Output of a DFT surrogate for known or invented materials (not first-principles results)

At the ML-r²SCAN+rVV10 level, Hf21.4Si12.2Zr4.6O32.8N29.1 glass (remark: a learned potential made the glass) shows a density ρ of 7.38 g/cc. According to ML-r²SCAN+rVV10, polonium-germanium-tellurium glass (37 at.% Po, 10 at.% Ge and 53 at.% Te) (remark: a learned potential made the glass) has a density ρ of 5.97 g/cc. At the ML-r2SCAN level, iron-zirconium-silicon glass (66 at.% Fe, 26 at.% Zr and 8 at.% Si) (remark: a learned potential made the glass) shows a density ρ of 7.10 g/cc. At the ML-r2SCAN level, copper-indium-titanium-niobium glass (47 at.% Cu, 25 at.% In, 18 at.% Ti and 10 at.% Nb) (remark: a learned potential made the glass) shows a density ρ of 7.79 g/cc. At the ML-r²SCAN+rVV10 level, Ta-doped Bi2O3 glass (14 cation % Ta) (remark: a learned potential made the glass) shows a density ρ of 8.46 g/cc. According to ML-r²SCAN+rVV10, Si36.4Hf2.7O26.2N34.7 glass (remark: a learned potential made the glass) has a density ρ of 3.31 g/cc. According to ML-r²SCAN+rVV10, amorphous Ti73La27 oxide (remark: a learned potential made the glass) has a density ρ of 4.73 g/cc. At the ML-r²SCAN+rVV10 level, amorphous Ge3Sb70Te27 (remark: a learned potential made the glass) shows a density ρ of 6.05 g/cc. According to ML-r²SCAN+rVV10, Nb-doped SiO2 glass (6 cation % Nb) (remark: a learned potential made the glass) has a density ρ of 2.33 g/cc. At the ML-r²SCAN+rVV10 level, indium-tin-selenium glass (48 at.% In, 10 at.% Sn and 42 at.% Se) (remark: a learned potential made the glass) shows a density ρ of 5.97 g/cc. According to ML-r2SCAN, iron-cobalt-niobium glass (48 at.% Fe, 40 at.% Co and 12 at.% Nb) (remark: a learned potential made the glass) has a density ρ of 8.31 g/cc. According to ML-r2SCAN, tantalum-magnesium-boron glass (57 at.% Ta, 26 at.% Mg and 17 at.% B) (remark: a learned potential made the glass) has a density ρ of 10.96 g/cc. According to ML-r2SCAN, cobalt-niobium-boron glass (71 at.% Co, 14 at.% Nb and 15 at.% B) (remark: a learned potential made the glass) has a density ρ of 8.55 g/cc. According to ML-r²SCAN+rVV10, Al/Ta-doped B2O3 glass (13 cation % Al and 7 cation % Ta) (remark: a learned potential made the glass) has a density ρ of 2.51 g/cc. According to ML-r²SCAN+rVV10, amorphous Hf53Ti34Si8Zr5 oxide (remark: a learned potential made the glass) has a density ρ of 6.92 g/cc. According to ML-r²SCAN+rVV10, amorphous W84Nb11Si5 oxynitride with 72% N (remark: a learned potential made the glass) has a density ρ of 8.50 g/cc. According to ML-r²SCAN+rVV10, Sn-Si-Zn-In-O glass (cation ratio Sn:Si:Zn:In = 73:18:5:4) (remark: a learned potential made the glass) has a density ρ of 5.78 g/cc. At the ML-r2SCAN level, Ti3La2 glass (remark: a learned potential made the glass) shows a density ρ of 5.58 g/cc. According to ML-r²SCAN+rVV10, Hf/Ta-doped Al2O3 glass (18 cation % Hf and 4 cation % Ta) (remark: a learned potential made the glass) has a density ρ of 4.93 g/cc. At the ML-r²SCAN+rVV10 level, Ti-doped Nb2O5 glass (7 cation % Ti) (remark: a learned potential made the glass) shows a density ρ of 4.13 g/cc. According to ML-r²SCAN+rVV10, amorphous Si77B18Zr5 oxynitride with 12% N (remark: a learned potential made the glass) has a density ρ of 2.37 g/cc. At the ML-r²SCAN+rVV10 level, aluminum-antimony-tellurium-sulfur glass (10 at.% Al, 21 at.% Sb, 51 at.% Te and 18 at.% S) (remark: a learned potential made the glass) shows a density ρ of 5.13 g/cc. At the ML-r²SCAN+rVV10 level, amorphous La84In16 oxide (remark: a learned potential made the glass) shows a density ρ of 6.27 g/cc. At the ML-r²SCAN+rVV10 level, amorphous Ti87Ge13 oxide (remark: a learned potential made the glass) shows a density ρ of 3.95 g/cc. According to ML-r²SCAN+rVV10, amorphous Zn52Mg48 oxide (remark: a learned potential made the glass) has a density ρ of 4.28 g/cc. At the ML-r²SCAN+rVV10 level, arsenic-antimony-tellurium-selenium glass (15 at.% As, 62 at.% Sb, 9 at.% Te and 14 at.% Se) (remark: a learned potential made the glass) shows a density ρ of 5.89 g/cc. At the ML-r²SCAN+rVV10 level, gallium-germanium-arsenic-selenium glass (8 at.% Ga, 39 at.% Ge, 19 at.% As and 34 at.% Se) (remark: a learned potential made the glass) shows a density ρ of 4.89 g/cc. According to ML-r²SCAN+rVV10, amorphous Si74Y20Sr6 oxide (remark: a learned potential made the glass) has a density ρ of 3.04 g/cc. According to ML-r²SCAN+rVV10, amorphous Fe53W28B19 oxide (remark: a learned potential made the glass) has a density ρ of 5.01 g/cc. At the ML-r²SCAN+rVV10 level, B29.3Ba15.8O45.6N9.3 glass (remark: a learned potential made the glass) shows a density ρ of 3.85 g/cc. At the ML-r2SCAN level, nickel-titanium-boron-nitrogen glass (28 at.% Ni, 13 at.% Ti, 23 at.% B and 36 at.% N) (remark: a learned potential made the glass) shows a density ρ of 4.96 g/cc. At the ML-r²SCAN+rVV10 level, amorphous Al42Ta39Si19 oxide (remark: a learned potential made the glass) shows a density ρ of 5.06 g/cc.